Estimates, from a fitted model

Columns: ML-estimated elastic constant c44 [GPa]; ML-estimated Debye temperature Θ_D [K]
Ag3LaS3: 18.1, 203
Ti1.22Fe1.78O4: 49.9, 493
Na0.03K0.97B5.67: 71, 836
cubic PbMg0.24Nb0.76O3 [Pm-3m]: 64, 338
Y2Al8Co: 68, 516
DyFe2.49Al0.51: 52, 320
F2: 1.66, 157
RbPr0.2Nd0.8F4: 20.9, 283
K0.3Au0.7: 17.4, 149
In5NiCe: 38.6, 227
Bi2FeClO4: 23.6, 251
cubic TaSb [Fm-3m]: 44.0, 253
Mn7Si3: 112, 508
cubic Ni0.53Au0.47 [Fm-3m]: 79, 243
TbCd2.7Zn0.3: 34.0, 216
CdRbH3: 13.2, 226